Machine-learning estimates, not calculations

Within ML-predicted HSE06, a complex of Na replacing a Hf atom and interstitial N in monoclinic HfO2 (remark: shallow levels aren't counted) is found to have a ε(-1/-2) above the valence band maximum of 2.81 eV.

Ti occupying one Zr site and the Ti-on-Zr substitution on neighbouring sites in monoclinic ZrO2 was studied in surrogate HSE06 (remark: shallow levels aren't counted), where its transition level above valence band (0/-1) equals 3.68 eV.

Within estimated HSE06, C on the N sublattice in the first coordination shell of one La atom in place of a host Ga atom in wurtzite GaN (P63mc) (remark: shallow levels aren't counted) is found to have a +1/0 level relative to the VBM of 0.57 eV.

Within surrogate HSE06, the Br_O-V_O pair in sapphire (Al2O3) (remark: shallow levels aren't counted) is found to have a ε(-2/-3) referenced to the valence band edge of 8.02 eV.

The nearest-neighbour pair of the F-on-O substitution and C occupying one O site in rock-salt MgO was studied in surrogate HSE06 (remark: shallow levels aren't counted), where its location of ε(+7/+5) above the valence band edge equals 0.5 eV.

Hf on Al's site next to interstitial vanadium (V, which isn't a vacancy) in wurtzite AlN (P63mc) was studied in ML-estimated HSE06 (remark: shallow levels aren't counted), where its transition level ε(+2/+1) measured from the VBM equals 3.32 eV.

Within estimated HSE06, an interstitial Ni atom directly beside N substituting for O in hexagonal La2O3 (remark: shallow levels aren't counted) is found to have a transition level above valence band (+7/+6) of 0.91 eV.

Te on the Si sublattice paired with interstitial C at nearest-neighbour distance in 4H-SiC (P63mc) was studied in ML-predicted HSE06 (remark: shallow levels aren't counted), where its position of the +3/+2 level above the VBM equals 0.28 eV.

Al on Si's site next to interstitial O in α-quartz SiO2 was studied in ML-HSE06 (remark: shallow levels aren't counted), where its transition level above valence band (0/-1) equals 2.78 eV.

Within ML-HSE06, Te on O's site next to interstitial Cu in Hf0.5Zr0.5O2 in hafnia's polar orthorhombic form, with Hf and Zr in alternate (001) planes (remark: shallow levels aren't counted) is found to have a +1/-1 level relative to the VBM of 4.71 eV.

Si at a site normally held by Ga immediately neighbouring one N atom in an interstitial position in beta-Ga2O3 was studied in ML-estimated HSE06 (remark: shallow levels aren't counted), where its +2/+1 thermodynamic level (from VBM) equals 1.93 eV.